Approximate values: calculated results with some random noise added.

When migration of the C_O–V_O pair in α-quartz silicon dioxide (q=0, unpaired electrons: 2) (remark: The r2SCAN search in the smaller supercell gave a path whose top lies 0.2 eV above this path's highest saddle in that same cell) is treated with approximate DFT (r2SCAN), the migration barrier (in all three dimensions) is 4.3 eV.
For the complex formed by Ge at the Al position and Ca at the Al position in aluminum nitride, the approximate hybrid DFT (HSE06) transition level below conduction band (+1/0) is about 4.83 eV.
Our approximate dielectric-dependent hybrid + spin-orbit coupling estimate of the hole barrier from the first layer into the second for the β-Al₁.₅Ga₀.₅O₃/β-Al₁.₂₅Ga₀.₇₅O₃ heterojunction (substrate: β-Al₀.₇₅Ga₁.₂₅O₃(2̄01)) (remark: this method failed a lab check: barrier for holes) is about -0.29 eV.
System: the complex formed by Si at the B position and C at the B position in h-boron nitride; functional: approximate hybrid DFT (HSE06); binding energy (positive if they attract) (Fermi level at the conduction band's bottom): 0.27 eV.
Estimated metastable transition level below conduction band (-1/-2) for the complex formed by Ge at the Zr position and Ca at the Zr position in monoclinic zirconium oxide (approximate hybrid DFT (HSE06)): 4.12 eV.
If you need the electron barrier from the lower sheet into the upper for a PbFI/SnSe₂ heterobilayer, approximate r2SCAN+rVV10 with HSE06 band edges gives 0.87 eV.
Applied to Pm3̄m SrTiO₃(110) on a Cc Cu₂SnS₃(010) substrate, approximate r2SCAN+rVV10 with HSE06 band edges gives the valence offset (film less substrate) as about -2.70 eV.
